Surrogate-model predictions

The nearest-neighbour pair of the Sb-on-Si substitution and one Zn atom in place of a host Si atom in Si-I was studied in ML-predicted HSE06 (remark: shallow levels aren't counted), where its transition level above valence band (0/-1) equals 0.29 eV.

Within estimated HSE06, an extra Cu atom between lattice sites and P at a site normally held by Hf on neighbouring sites in monoclinic HfO2 [P21/c] (remark: shallow levels aren't counted) is found to have a +3/+2 charge-state transition energy above the VBM of 2.15 eV.

Within ML-HSE06, the first-neighbour pair formed by an interstitial C atom and the Ta-on-Al substitution in α-Al2O3 (remark: shallow levels aren't counted) is found to have a transition level above valence band (-2/-3) of 7.87 eV.

Potassium substituting for silicon paired with zinc in place of one silicon atom in α-quartz SiO2 [P3221] was studied in ML-HSE06 (remark: shallow levels aren't counted), where its -4/-5 thermodynamic level (from VBM) equals 4.91 eV.